A fitted model's guesses for real and hypothetical materials (not calculations)

With ML-r²SCAN, we obtain for the (110) surface of V3Ag3Bi2S8O4 (space group P1) (from the bulk band edges) an IP of 5.93 eV.
With ML-r²SCAN, we obtain for the (10-1) surface of Au4Zn2Sn3 (space group C2/m) a surface formation energy of 0.61 J/m2.
Calculations on SnRuTe4 (space group P2/m) with ML-r²SCAN+rVV10 yield a ħω_p of 2.33 eV.
With ML-r²SCAN, we obtain for TcAlSi (space group P4/nmm) an estimated Eg of 0.65 eV.
Calculations on NaSbO3/LaAl0.5Sc0.5O3 on SrSnO3(001) with an ML model of a dielectric-dependent hybrid + SOC (remark: this method failed a lab check) yield a conduction-band edge of LaAl0.5Sc0.5O3 above that of NaSbO3 of 3.80 eV.
With ML-r²SCAN+rVV10 with HSE06 band edges, we obtain for tetragonal cadmium tin phosphide (110)/fluorite calcium fluoride (110), lattice match 3 a valence-band edge of CdSnP2 above that of CaF2 of 5.11 eV.
With an ML model of the study of adsorption in HSE06 (starting from r²SCAN's structures), we obtain for the (102) TiMoIr2 surface (space group No. 123) an E_ads(F) from HSE06 of -1.63 eV.
With ML-r²SCAN, we obtain for rubidium hexafluoroscandate (space group No. 225) an estimated Eg of 7.04 eV.